{"compound": "Nb–W–Si–B metallic glass (43 at.% Nb, 22 at.% W, 12 at.% Si and 23 at.% B)", "method": "ML-r2SCAN", "remark": "a learned potential made the glass", "mean coordination": 11.7}
{"compound": "a-Sn–Te–S (37 at.% Sn, 4 at.% Te and 59 at.% S)", "method": "ML-r²SCAN+rVV10", "remark": "a learned potential made the glass", "mean coordination": 3.0}
{"compound": "a-Ta–Cu–Sb–S (50 at.% Ta, 10 at.% Cu, 9 at.% Sb and 31 at.% S)", "method": "ML-r²SCAN+rVV10", "remark": "a learned potential made the glass", "mean coordination": 8.7}
{"compound": "Sn–Mo–B metallic glass (66 at.% Sn, 26 at.% Mo and 8 at.% B)", "method": "ML-r2SCAN", "remark": "a learned potential made the glass", "mean coordination": 7.7}
{"compound": "a-Ga–Te–S (14 at.% Ga, 4 at.% Te and 82 at.% S)", "method": "ML-r²SCAN+rVV10", "remark": "a learned potential made the glass", "mean coordination": 2.4}
{"compound": "a-Bi–Te–S (29 at.% Bi, 20 at.% Te and 51 at.% S)", "method": "ML-r²SCAN+rVV10", "remark": "a learned potential made the glass", "mean coordination": 3.0}
{"compound": "a-Ta–N–H (75 at.% Ta, 15 at.% N and 10 at.% H, ρ = 2.498 g/cm³)", "method": "ML-r²SCAN+rVV10", "remark": "a learned potential made the glass; the potential biases the coordination", "mean coordination": 7.7}
{"compound": "a-Sn–As–Se (9 at.% Sn, 11 at.% As and 80 at.% Se)", "method": "ML-r²SCAN+rVV10", "remark": "a learned potential made the glass", "mean coordination": 2.3}
{"compound": "a-Si–As–Te (51 at.% Si, 17 at.% As and 32 at.% Te)", "method": "ML-r²SCAN+rVV10", "remark": "a learned potential made the glass", "mean coordination": 3.1}
{"compound": "a-Sb–Se–S (44 at.% Sb, 23 at.% Se and 33 at.% S)", "method": "ML-r²SCAN+rVV10", "remark": "a learned potential made the glass", "mean coordination": 2.5}
{"compound": "a-Ge–Se–S (30 at.% Ge, 34 at.% Se and 36 at.% S)", "method": "ML-r²SCAN+rVV10", "remark": "a learned potential made the glass", "mean coordination": 2.6}
{"compound": "a-Zr–H (32 at.% Zr and 68 at.% H, ρ = 2.340 g/cm³)", "method": "ML-r²SCAN+rVV10", "remark": "a learned potential made the glass; the potential biases the coordination", "mean coordination": 6.6}
{"compound": "a-La–Ag–Ge–Se (48 at.% La, 19 at.% Ag, 12 at.% Ge and 21 at.% Se)", "method": "ML-r²SCAN+rVV10", "remark": "a learned potential made the glass", "mean coordination": 8.7}
{"compound": "Co metallic glass (ρ = 2.013 g/cm³)", "method": "ML-r²SCAN+rVV10", "remark": "a learned potential made the glass; the potential biases the coordination", "mean coordination": 10.0}
{"compound": "amorphous Y63B22Zr15", "method": "ML-r2SCAN", "remark": "a learned potential made the glass", "mean coordination": 11.4}
{"compound": "amorphous In27S47Te26", "method": "ML-r²SCAN+rVV10", "remark": "a learned potential made the glass", "mean coordination": 3.2}